ML-r²SCAN+rVV10 predicts that amorphous Ge50Si25Se25 (remark: a learned potential made the glass) has an energy of formation ΔE_f of 0.01 eV/atom.
ML-r²SCAN+rVV10 predicts that C₅₀Y₅₀ glass (ρ = 2.582 g/cm³) (remark: a learned potential made the glass) has an energy of formation ΔE_f of -0.12 eV/atom.
ML-r²SCAN+rVV10 predicts that 54SnO₂-26.3In₂O₃-19.7Al₂O₃ glass (mol%) (remark: a learned potential made the glass) has an energy of formation ΔE_f of -2.13 eV/atom.
ML-r²SCAN+rVV10 predicts that 60.4SiO₂-29.7BaO-9.9La₂O₃ glass (mol%) (remark: a learned potential made the glass) has an energy of formation ΔE_f of -3.27 eV/atom.
ML-r²SCAN+rVV10 gives Si₀.₅₇Sn₀.₂₂Zr₀.₂₁O₀.₇₈₁N₀.₈₁₃ glass (remark: a learned potential made the glass) an energy of formation ΔE_f of -1.87 eV/atom.
ML-r²SCAN+rVV10 gives 90.1GeO₂-6B₂O₃-3.8P₂O₅ glass (mol%) (remark: a learned potential made the glass) an energy of formation ΔE_f of -1.84 eV/atom.
ML-r²SCAN+rVV10 gives amorphous Ge21Si5Se62Ti12 (remark: a learned potential made the glass) an energy of formation ΔE_f of -0.43 eV/atom.
ML-r²SCAN+rVV10 predicts that amorphous Y88Ni12 oxynitride with 50% N (remark: a learned potential made the glass) has an energy of formation ΔE_f of -2.50 eV/atom.
ML-r²SCAN+rVV10 gives Ge₃₂Se₅₇Te₁₁ glass (remark: a learned potential made the glass) an energy of formation ΔE_f of -0.15 eV/atom.
ML-r²SCAN+rVV10 gives 37Y₂O₃-63ZnO glass (mol%) (remark: a learned potential made the glass) an energy of formation ΔE_f of -2.88 eV/atom.
ML-r²SCAN+rVV10 predicts that Sn₉₄H₆ glass (ρ = 2.771 g/cm³) (remark: a learned potential made the glass) has an energy of formation ΔE_f of 0.30 eV/atom.
ML-r²SCAN+rVV10 gives 73.4SiO₂-16.5Al₂O₃-10.1P₂O₅ glass (mol%) (remark: a learned potential made the glass) an energy of formation ΔE_f of -2.90 eV/atom.